A fitted model's guesses for real and hypothetical materials (not first-principles results):

compound  symmetry  theory  ε_0 − ε_∞
CsZnAs  P63/mmc, #194  ML-r²SCAN and r²SCAN+rVV10  3.67
CaZn7Co8Sn8O32  Imma, #74  ML-r²SCAN+U and HSE06  7.5
ordered Ba0.5Ca0.5F2  Cmc21, #36  ML-r2SCAN meta-GGA  8.2
Ba3SrRu2S9  C2/c, #15  ML-r²SCAN and HSE06  10.0
MgBe2S3  Cc, #9  ML-r2SCAN meta-GGA  2.80
Cr2Mo4O9  Pbcn  ML-r²SCAN+U and HSE06  5.9
Mg3BeTe4  P-43m, #215  ML-r²SCAN and r²SCAN+rVV10  2.14
ordered SrCaSi0.5Ge0.5  Pnma, #62  ML-r2SCAN meta-GGA  13.7
CuCo(PO4)2  C2/m  ML-r²SCAN+U and HSE06  7.1
NaTiCr4O12  P4/mbm, #127  ML-r²SCAN+U and HSE06  8.1
In4OsH6  R-3c  ML-r2SCAN meta-GGA  15.2
Ba2CaWN4  Fddd, #70  ML-r2SCAN meta-GGA  20.6
CsEuAsS3  P21/c, #14  ML-r²SCAN+rVV10 and HSE06  5.2
Sr5(AsO4)3F  P-1, #2  ML-r2SCAN meta-GGA  7.4
Na2MgZrSe4  P2/m, #10  ML-r²SCAN and r²SCAN+rVV10  21.1
CsBO2  R-3c  ML-r2SCAN meta-GGA  4.01
BaPt(PO4)2  C2/m, #12  ML-r2SCAN meta-GGA  5.5
LiLuMo3O8  P3m1, #156  ML-r²SCAN+U  8.8
NdIrO3  P21/c, #14  ML-r2SCAN meta-GGA  10.3
NaZnAs  P-6m2  ML-r²SCAN and r²SCAN+rVV10  5.6
perovskite terbium scandate  -  ML-r2SCAN meta-GGA  20.8
BaSrSn  Pnma, #62  ML-r2SCAN meta-GGA  12.6
Na7Ag7P2S12  P-1, #2  ML-r2SCAN meta-GGA  7.2
PdBr2  C2/c  ML-r²SCAN and r²SCAN+rVV10  0.388
Sr3GeO5  P21, #4  ML-r2SCAN meta-GGA  9.6
Sr3Zr3Ti2VO18  P312, #149  ML-r²SCAN and HSE06  20.4
KTmSiS4  P212121  ML-r²SCAN and r²SCAN+rVV10  4.9
BaSr4Si2Se4  P21/m  ML-r2SCAN meta-GGA  7.2
BePtC3S2N4  P-1, #2  ML-r²SCAN+rVV10 and HSE06  0.88
NiN3O9  Cc  ML-r²SCAN+U and HSE06  1.96
NaTaO3  R-3  ML-r2SCAN meta-GGA  8.3
Zn4Ga3Ag3Hg2S12  Fmmm  ML-r2SCAN meta-GGA  5.4